Predictions of a model fitted to DFT for materials that may not exist

* Se₃₂H₂₈MnO₁₀ [P-1]: ML-HSE06 predicted band gap 2.0 eV
* CdLaAsO [P4/nmm]: ML-HSE06 predicted band gap 1.8 eV
* ScGdK₂H₁₆N₈ [R3m]: ML-HSE06 predicted band gap 4.6 eV
* Ta6InSbPdAu2 [P42/mmc]: ML-HSE06 predicted band gap 0.0 eV
* Sn₃Cu₃Nd₉S₁₄O₇ [P1]: ML-evGW0 (remark: 4f levels left out) predicted band gap 2.6 eV
* WYSrKO₆ [F-43m]: ML-DD-r²SCANH with spin-orbit coupling predicted band gap 4.9 eV
* GeO₇N₂ [R-3m]: ML-HSE06+D3 predicted band gap 4.3 eV
* Ca2LaHf2O7 [I4mm]: ML-HSE06 predicted band gap 0.0 eV
* Sn(NH3)2F4 [P21/c]: ML-HSE06 predicted band gap 7.0 eV
* RaGeF₆ [Cmme]: ML-GW (G0W0@r²SCAN) predicted band gap 10.7 eV
* scandium pyrosilicate (Sc₂Si₂O₇) [P1]: ML-HSE06 predicted band gap 6.3 eV
* Rb6Na2ScCr2F17 [P1]: ML-HSE06 predicted band gap 5.8 eV
* Rh₇Sr₃B₂ [R-3m]: ML-HSE06 predicted band gap 0.0 eV
* K2PdI6 [P-31m]: ML-HSE06 predicted band gap 1.1 eV
* Al4As3N [Pmm2]: ML-DD-RSH-CAM with spin-orbit coupling predicted band gap 1.1 eV
* BiY₄O₄I [Cmmm]: ML-HSE06 predicted band gap 1.2 eV
* V₂NbLi₂S₆ [P-1]: ML-HSE06 predicted band gap 0.9 eV
* Ru₆LiO₁₅ [Pmc2₁]: ML-HSE06 predicted band gap 0.3 eV
* CdRbPSe₄ [P2₁/m]: ML-HSE06 predicted band gap 2.5 eV
* C₆H₉BrINO [P2₁/c]: ML-HSE06 predicted band gap 3.8 eV
* ordered Mg₀.₁₈₇₅Cd₀.₀₆₂₅Zn₀.₇₅S [I-43m]: ML-HSE06 predicted band gap 3.4 eV
* Ca2IrO4 [Pbca]: ML-HSE06 predicted band gap 1.3 eV
* UZr3N4 [P2/c]: ML-HSE06 predicted band gap 0.0 eV
* Mg₁₆CeSi₇O₃₂ [P-43m]: ML-HSE06 predicted band gap 3.8 eV